Approximate values: calculated results with some random noise added.

For potassium diffusing interstitially in ordered In₀.₅Ga₀.₅As (P4̄m2, ordered zinc-blende, charge state +1), the three-dimensional migration energy at the approximate DFT (r2SCAN) level of theory is 1.80 eV.
The approximate DFT (r2SCAN) value of the pairing energy (energy released on pairing) for (Vac_In-Vac_P)⁰ formed from Vac_In¹⁻ + Vac_P¹⁺ for a Vac_P-Vac_In pair in InP (remark: v_In can rearrange into a lower defect) is 2.3 eV.
The approximate DFT (r2SCAN) E(d = 4.37 Å) − E(nearest pair) for q = 0 (lowest found) for a Sc_Ti-F_O pair in antiferrodistortive SrTiO₃ (remark: sensitive to the host's soft mode; the perfect host can distort, which the reference lacks) is 0.3 eV.
The approximate DFT (r2SCAN) value of the highest saddle-point energy for solute jumps for Al migration by the vacancy mechanism in Ta (Im-3m, bcc, on Ta's site, paired with a vacancy of Ta) is about 0.97 eV.
The approximate r2SCAN+rVV10 with HSE06 band edges functional places the conduction band offset Ec(WSeTe) − Ec(Mo₀.₅W₀.₅Se₂) for WSeTe on Mo0.5W0.5Se2 at about 0.6 eV.
[approximate hybrid DFT (HSE06)] The metastable (0/1-) defect level below the bottom of the conduction band for a Cuᵢ-N_O pair in baddeleyite-type HfO₂ is 0.32 eV.
